Machine-learning estimates, not calculations

monoclinic hafnium oxide (P2_1/c), F_O-Ni_i associate by surrogate HSE → binding energy E_b (positive means attraction) for Fermi level at the host's own trapped hole's level -1.4 eV